Please note that all values here are machine-learned estimates of the indicated method's results, not actual calculations or measurements. Some random noise has been added.

According to surrogate HSE06 hybrid DFT, the association energy for neutral pair from neutral constituents (energy cost of separating the pair) for the (Cl_Si–Y_Si) defect complex in Si equals 3.3 eV.
Modelling the Au_i defect held at a single Ga4V defect in diamond-cubic Ge (Fd-3m) with surrogate HSE06 hybrid DFT, one finds that the attachment energy (one extra neutral interstitial joining a neutral cluster, positive if bound) is 4.67 eV.
The surrogate HSE06 hybrid DFT data give the binding energy Eb (neutral defects, positive = bound) for the vacancy-cobalt pair (V_Si–Co_Si) in zinc-blende SiGe (an ordered alloy) as 0.64 eV.
The surrogate HSE06 hybrid DFT number for the incremental binding energy (separate cluster and interstitial minus the combined complex, all neutral) of one ruthenium atom in an interstitial position added to a vacancy with two Sb on neighbouring lattice sites in diamond cubic elemental silicon (No. 227) is about 2.99 eV.
Result for vanadium at an interstitial site held at a vacancy with four Te on neighbouring lattice sites in diamond cubic Si (remark: all defects neutral), surrogate HSE06 hybrid DFT level, interstitial-to-cluster binding energy: 0.1 eV.
Property: pair binding energy (> 0 is attractive) for neutral defects; system: interstitial Mn next to interstitial S in zinc-blende SiGe (F-43m, an ordered alloy); surrogate HSE06 hybrid DFT value: 0.8 eV.
In the surrogate HSE06 hybrid DFT description of the (Se_Ge + W_Ge) complex in zinc-blende Si0.5Ge0.5 (F-43m, no. 216, alloy in an ordered configuration), the complex binding energy (energy released on pairing) for neutral defects is about 1.4 eV.
The surrogate HSE06 hybrid DFT result for the association energy (> 0 is attractive) for neutral pair from neutral constituents of an yttrium–palladium defect pair (Y_Ge–Pd_i) in zinc-blende Si0.5Ge0.5 (an ordered alloy) is 2.2 eV.
Entry for a single lithium interstitial added to the dopant-decorated vacancy Be3V in Si-I (remark: all defects neutral): surrogate HSE06 hybrid DFT binding energy of the added interstitial = 1.96 eV.
Next is a dopant-vacancy complex of composition N2V in Ge, where surrogate HSE06 hybrid DFT puts the overall cluster binding energy (all species neutral, positive when more stable than the fully separated parts) at 3.61 eV.
In the case of the CV cluster in diamond cubic Si (Fd-3m) with the Mo_i defect attached, the trapping energy (energy released when the neutral cluster binds one more neutral interstitial) from surrogate HSE06 hybrid DFT is 4.00 eV.
For the N_Ge-Bi_Ge complex in diamond-cubic Ge (Fd-3m, #227), the binding energy of the complex (neutral defects, energy released on pairing) at the surrogate HSE06 hybrid DFT level of theory is 1.64 eV.
As for an interstitial zinc atom held at a vacancy decorated with three Bi on adjacent substitutional sites in diamond-cubic Ge (Fd-3m) (remark: all defects neutral), the interstitial-to-cluster binding energy with surrogate HSE06 hybrid DFT comes out at 2.0 eV.
For the dopant-decorated vacancy CSeV in α-Ge, we find the surrogate HSE06 hybrid DFT total association energy (energy released when the vacancy and all dopants come together, all species neutral) to be about 2.5 eV.
In surrogate HSE06 hybrid DFT, the incremental binding energy (separate cluster and interstitial minus the combined complex, all neutral) associated with the dopant-decorated vacancy Al4V in diamond-cubic Ge (Fd-3m) after capturing one copper atom in an interstitial position is 1.82 eV.
Turning to a Li–Fe defect pair (Li_Ge–Fe_i) in zinc blende SiGe (an ordered alloy), the surrogate HSE06 hybrid DFT binding energy (positive if they attract) (between neutral defects) amounts to 3.8 eV.
